Machine-learning estimates, not calculations

Zn on Hf's site next to interstitial C in HfZrO4 (Pc) (an ordered alloy) was studied in ML-predicted HSE06, where its binding energy when E_F lies at the conduction band's bottom equals -0.16 eV.
Within ML-predicted HSE06, a single B atom replacing Ge with a single Na interstitial as its nearest neighbour in zinc-blende SiGe (an ordered alloy) is found to have a binding energy for B_Ge(-1) + Na_i(+1) → B_Ge–Na_i(0) of 0.29 eV.